Q: What does ML-r2SCAN+rVV10 give for monoclinic Zr-Ga-Bi compound Zr₂GaBi (P2₁/m, #11)?
A: The absorption cross section per particle volume (C_abs/V) for a small sphere immersed in water, 400 to 700 nm is 12.8 μm²/μm³.

Q: What does ML-r²SCAN give for Sr2Mn2In (P4/mbm)?
A: The absorption cross section per particle volume (C_abs/V) for a small sphere immersed in water, 400 to 700 nm is 28.9 μm²/μm³.

Task: estimate the ML-r²SCAN result for orthorhombic Y-Ta-Zr compound YTa₂Zr₄ (Cmcm, #63).
Answer: absorption cross section per particle volume (C_abs/V) for a small sphere immersed in water, 400 to 700 nm 15.3 μm²/μm³

Q: What does ML-r2SCAN+rVV10 give for trigonal Ca₉Se₃N₂ (P-3m1, #164)?
A: The absorption cross section per particle volume (C_abs/V) for a small sphere immersed in water, 400 to 700 nm is 10.1 μm²/μm³.

Q: What does ML-r²SCAN give for Ga6Zn5Sn (Cmmm)?
A: The absorption cross section per particle volume (C_abs/V) for a small sphere immersed in water, 400 to 700 nm is 3.71 μm²/μm³.

Q: What does ML-r²SCAN give for cubic ordered Mg₁.₅Zn₁.₅AlFe (P2₁3, #198)?
A: The absorption cross section per particle volume (C_abs/V) for a small sphere immersed in water, 400 to 700 nm is 11.3 μm²/μm³.

Task: estimate the ML-r²SCAN result for Rh3SnB (I4/mcm).
Answer: absorption cross section per particle volume (C_abs/V) for a small sphere immersed in water, 400 to 700 nm 15.0 μm²/μm³

Q: What does ML-r²SCAN give for tetragonal ZnSc₅Se₄ (zinc scandium selenide) (I4/m, #87)?
A: The absorption cross section per particle volume (C_abs/V) for a small sphere immersed in water, 400 to 700 nm is 26.2 μm²/μm³.

Task: estimate the ML-r²SCAN result for CaSrIr10 (Pmmm).
Answer: absorption cross section per particle volume (C_abs/V) for a small sphere immersed in water, 400 to 700 nm 11.9 μm²/μm³

Task: estimate the ML-r²SCAN result for LuTiGe (Pmm2).
Answer: absorption cross section per particle volume (C_abs/V) for a small sphere immersed in water, 400 to 700 nm 14.2 μm²/μm³

Task: estimate the ML-r²SCAN result for trigonal Sr-Sc-Cu-Au compound Sr₇ScCu₂Au₁₀ (P-3m1, #164).
Answer: absorption cross section per particle volume (C_abs/V) for a small sphere immersed in water, 400 to 700 nm 31.6 μm²/μm³

Q: What does ML-r²SCAN give for tetragonal Ti-Rh-Cu compound TiRh₂Cu (I4/mmm, #139)?
A: The absorption cross section per particle volume (C_abs/V) for a small sphere immersed in water, 400 to 700 nm is 7.98 μm²/μm³.

Q: What does ML-r²SCAN give for tetragonal Sr-Mg-In compound Sr₃MgIn₂ (P4/mmm, #123)?
A: The absorption cross section per particle volume (C_abs/V) for a small sphere immersed in water, 400 to 700 nm is 31.9 μm²/μm³.

Q: What does ML-r²SCAN give for tetragonal Ca₃LaGe₄ (calcium lanthanum germanide) (P4/mmm, #123)?
A: The absorption cross section per particle volume (C_abs/V) for a small sphere immersed in water, 400 to 700 nm is 17.6 μm²/μm³.

Q: What does ML-r²SCAN give for cubic Sr-La-Mg-In compound SrLaMgIn (F-43m, #216)?
A: The absorption cross section per particle volume (C_abs/V) for a small sphere immersed in water, 400 to 700 nm is 21.1 μm²/μm³.

Q: What does ML-r²SCAN give for YIn4CoRu3Pt (P31m)?
A: The absorption cross section per particle volume (C_abs/V) for a small sphere immersed in water, 400 to 700 nm is 17.0 μm²/μm³.